Machine-learning estimates, not calculations

| Formula | Symmetry | Case | Theory | Remark | Result |
|---|---|---|---|---|---|
| wurtzite AlN | P63mc | Fe_Al-Mo_Al pair | surrogate HSE06 | - | binding energy (Fermi level at the conduction band's bottom) 0.03 eV |
| β-Si3N4 | - | Al at a Si site next to Ca replacing a Si atom | estimated HSE06 | shallow levels aren't counted | thermodynamic -2/-3 level above the valence band 2.79 eV |
| wurtzite ZnO | P63mc | complex of B in place of one Zn atom and Si replacing a Zn atom | ML-estimated HSE06 | - | binding energy with the Fermi level at mid-gap -0.72 eV |
| tungstenite (WS2) | P63/mmc | Ba atom occupying a W site next to a F atom at an interstitial site | surrogate HSE06 | - | binding energy (positive if they attract) (Ba_W(0) + F_i(-1) → Ba_W–F_i(-1)) 1.03 eV |
| diamond | - | Br on C's site next to Mg on C's site | ML-predicted HSE06 | - | energy lowering upon pairing, Br_C(+2) + Mg_C(0) → Br_C–Mg_C(+2) 4.77 eV |
| 2H-WSe2 | P63/mmc | nearest-neighbour pair of a single Cl atom replacing Se and one Al atom in place of a host W atom | surrogate HSE06 | shallow levels aren't counted | ε(0/-1) above the valence band maximum 0.12 eV |
| fluorite CaF2 | - | sulfur replacing a fluorine atom paired with a copper interstitial | ML-predicted HSE06 | - | binding energy (positive if they attract) (S_F(+1) + Cu_i(+2) → S_F–Cu_i(+3)) -0.1 eV |
| monoclinic HfO2 | P21/c | Ba_Hf-Fe_i pair | estimated HSE06 | shallow levels aren't counted | location of ε(+1/0) above the valence band edge 2.42 eV |
| 2H-MoS2 | P63/mmc | Ag at a site normally held by Mo in the first coordination shell of the O-on-S substitution | ML-predicted HSE06 | - | energy gain upon Ag_Mo(0) + O_S(0) → Ag_Mo–O_S(0) 0.47 eV |
| hexagonal La2O3 | P-3m1 | Ge on La's site next to W on La's site | ML-HSE06 | - | complex binding energy, Ge_La(-1) + W_La(-1) → Ge_La–W_La(-2) 0.97 eV |
| β-Ga2O3 | - | nearest-neighbor pair of an Y_Ga substitution and an Al_Ga substitution | surrogate HSE06 | - | binding energy evaluated at the host's own trapped hole's level 0.04 eV |
| 4H-SiC | P63mc | substitutional Cl on the C site and interstitial Co on neighbouring sites | surrogate HSE06 | - | binding energy evaluated at the conduction band's bottom 1.12 eV |
| θ-Al2O3 | - | +2 state of the interstitial Cu atom | ML-r2SCAN | - | long-range migration barrier 0.26 eV |
| Rh | Fm-3m | vacancy-assisted Ag on Rh sites (with V_Rh), fcc | estimated r2SCAN | - | energy barrier for diffusion (excluding formation) 1.84 eV |
| rutile TiO2 | - | 1NN complex of C on the Ti sublattice with a single Li interstitial | ML-HSE06 | - | binding energy with the Fermi level at mid-gap 0.54 eV |
| diamond-cubic Ge | Fd-3m | Zn at a site normally held by Ge adjacent to In substituting for Ge | ML-HSE06 | - | binding energy (Fermi level at mid-gap) -0.64 eV |
| HfZrO4 | Pc | first-neighbour pair formed by O at an interstitial site and the Hf vacancy, an ordered alloy | ML-HSE06 | shallow levels aren't counted | transition level for +2/0 relative to the VBM 1.05 eV |
| crystalline InGaZnO4, with Ga and Zn ordered in rows | - | nearest-neighbor pair of a vacant Ga site and a B atom occupying a Zn site | ML-HSE06 | - | binding energy of the pair in charge state -1 1.27 eV |
| rhombohedral perovskite LaAlO3 | - | complex of a La vacancy and a vacancy on the La site | ML-estimated HSE06 | - | binding energy of the -3 complex 0.74 eV |
| rutile SnO2 | P42/mnm | Ba_Sn substitution next to substitutional Zn on the Sn sublattice | estimated HSE06 | - | binding energy with pair and constituents neutral 1.86 eV |
| zinc-blende CdTe | - | Ta on Cd's site next to Zr on Cd's site | estimated HSE06 | - | neutral binding energy 0.15 eV |
| argutite (GeO2) | - | 1NN complex of one Mn atom in an interstitial position with the V_Ge defect | ML-estimated HSE06 | - | binding energy (positive if they attract) (v_Ge(-2) + Mn_i(+2) → v_Ge–Mn_i(0)) 5.61 eV |
| zinc-blende GaAs | F-43m | O on As's site next to interstitial Ni | surrogate HSE06 | - | E_B (neutral) 0.57 eV |
| SiGe, ordered as zinc blende (the real alloy is random) | - | Ta_Si-V_Si pair | estimated HSE06 | - | binding energy (positive if they attract) (between neutral defects) 1.1 eV |